Surrogate-model predictions

[estimated r²SCAN+rVV10] LaMg2(100)/tetragonal ZrO2(101) stack (remark: this method failed a lab check: work of separation): work of separation W_sep = 1.35 J/m2
[estimated r²SCAN+rVV10] Y5Si3(0001)/Li(111) stack: work of separation W_sep = 1.58 J/m2
[estimated r²SCAN+rVV10] Pm-3m MgAu(111) on Pm-3m BaMoO3(110): work of separation W_sep = 1.19 J/m2
[estimated r²SCAN+rVV10] Ti3Al(0001)/SrS(100) stack (remark: this method failed a lab check: work of separation): work of separation W_sep = 1.06 J/m2
[estimated r²SCAN+rVV10] Ta(110)/BaHBr(001) stack (remark: this method failed a lab check: work of separation): work of separation W_sep = 0.62 J/m2
[estimated r²SCAN+rVV10] SrAg5(0001)/Y2C(0001) stack: work of separation W_sep = 2.22 J/m2
[estimated r²SCAN+rVV10] Ir3Si(110)/Os(0001) stack: work of separation W_sep = 5.68 J/m2
[estimated r²SCAN+rVV10] Cmcm YSi(111) on P-3m1 CaO2H2(0001) (remark: this method failed a lab check: work of separation): work of separation W_sep = 0.65 J/m2
[estimated r²SCAN+rVV10] CuPd(110) on Ti2N(110) (anti-rutile type) (remark: this method has passed no lab check, and failed one on pairs that react): work of separation W_sep = 3.66 J/m2
[estimated r²SCAN+rVV10] Mo3Ge(111)/RbNdO2(0001) stack (remark: this method failed a lab check: work of separation): work of separation W_sep = 0.64 J/m2
[estimated r²SCAN+rVV10] Pm-3m NbRh3(111) on P63/mcm Nb5N6(0001): work of separation W_sep = 2.95 J/m2
[estimated r²SCAN+rVV10] P42/mmc PtS(110) on R-3m CuGaO2(01-12): work of separation W_sep = 0.75 J/m2
[estimated r²SCAN+rVV10] RbF(100)/ZnAs2(100) stack: work of separation W_sep = 0.41 J/m2
[estimated r²SCAN+rVV10] V2C(110)/LiTa3O8(110) stack (remark: this method failed a lab check: work of separation): work of separation W_sep = 2.73 J/m2
[estimated r²SCAN+rVV10] Tm(0001)/PtSe2(0001) stack: work of separation W_sep = 2.68 J/m2
[estimated r²SCAN+rVV10] BaGeO3(001)/Te2SO7(010) stack: work of separation W_sep = 0.17 J/m2
[estimated r²SCAN+rVV10] NbRuSb(110)/SnF3(111) stack: work of separation W_sep = 1.19 J/m2
[estimated r²SCAN+rVV10] TiAl(001)/TiO(201) stack: work of separation W_sep = 3.2 J/m2
[estimated r²SCAN+rVV10] Ca4As2O(001)/MgTa2O6(100) stack: work of separation W_sep = 1.15 J/m2
[estimated r²SCAN+rVV10] CuSe2(010)/TaS2(0001) stack: work of separation W_sep = 0.33 J/m2
[estimated r²SCAN+rVV10] Fe(110) on B-ended ReB2(0001) (rhenium diboride structure) (remark: this method has passed no lab check, and failed one on pairs that react): work of separation W_sep = 4.79 J/m2
[estimated r²SCAN+rVV10] TmAu(100)/HfSe3(001) stack (remark: this method failed a lab check: work of separation): work of separation W_sep = 2.48 J/m2
[estimated r²SCAN+rVV10] δ-NbN(100)/BaCO3(001) stack (remark: this method failed a lab check: work of separation): work of separation W_sep = 0.8 J/m2
[estimated r²SCAN+rVV10] ThTe(100)/MnPt(101) stack: work of separation W_sep = 3.34 J/m2
[estimated r²SCAN+rVV10] Cu2GeTe3(010)/Rb2CaH4(001) stack (remark: this method failed a lab check: work of separation): work of separation W_sep = 0.41 J/m2
[estimated r²SCAN+rVV10] C2/c Y2GeO5(20-1) on I4/mmm Ca2ZnN2(110): work of separation W_sep = 1.25 J/m2
[estimated r²SCAN+rVV10] VN(100)/LuMg(111) stack: work of separation W_sep = 2.01 J/m2
[estimated r²SCAN+rVV10] YCo5(11-21)/LaCuO2(11-20) stack (remark: this method failed a lab check: work of separation): work of separation W_sep = 1.65 J/m2
[estimated r²SCAN+rVV10] MoP(10-10)/Bi2Se3(0001) stack (remark: this method failed a lab check: work of separation): work of separation W_sep = 0.46 J/m2
[estimated r²SCAN+rVV10] Re(0001)/Au(110) stack: work of separation W_sep = 3.05 J/m2
[estimated r²SCAN+rVV10] CaAgAs(0001)/RbHoS2(0001) stack: work of separation W_sep = 0.9 J/m2
[estimated r²SCAN+rVV10] PrCd(100)/PaN(100) stack: work of separation W_sep = 1.84 J/m2